Q: What does ML-r2SCAN meta-GGA give for O2MnC2 [C2/m]?
A: The ZPVE is 101 meV atom⁻¹.

Task: estimate the ML-r2SCAN+U result for magnesium chromate [I41/a].
Answer: ZPVE 79 meV atom⁻¹

Task: estimate the ML-r2SCAN+U result for CuNi2(PO4)2 [P-1].
Answer: ZPVE 88 meV atom⁻¹

Q: What does ML-r2SCAN meta-GGA give for CaScIO6 [P-31c]?
A: The ZPVE is 72.5 meV atom⁻¹.

Q: What does ML-r2SCAN meta-GGA give for Ba2CuRu3O8 [Cm]?
A: The ZPVE is 58.9 meV atom⁻¹.

Task: estimate the ML-r2SCAN+rVV10 result for lead metavanadate [C2/m].
Answer: ZPVE 69.7 meV atom⁻¹

Q: What does ML-r2SCAN meta-GGA give for MgSc2O4 [Imma]?
A: The ZPVE is 71.1 meV atom⁻¹.

Task: estimate the ML-r2SCAN meta-GGA result for Ir2O(PO4)2 [C2/m].
Answer: ZPVE 92 meV atom⁻¹

Q: What does ML-r2SCAN meta-GGA give for HoMnP [Pnma]?
A: The ZPVE is 35.2 meV atom⁻¹.

Q: What does ML-r2SCAN meta-GGA give for Sc8GaFeCo7Ge7 [Cm]?
A: The ZPVE is 36.5 meV atom⁻¹.

Q: What does ML-r2SCAN meta-GGA give for Sn3Rh [Pm-3m]?
A: The ZPVE is 19.5 meV atom⁻¹.

Q: What does ML-r2SCAN meta-GGA give for CaAsGe2 [P-1]?
A: The ZPVE is 28.5 meV atom⁻¹.